Surrogate-model predictions

formula	symmetry	case	method	remark	+1/-1 transition level relative to the CBM (downward) [eV]
HfO2	Pca21	Mg on Hf's site next to Nb on Hf's site	estimated HSE06	shallow levels aren't counted	4.99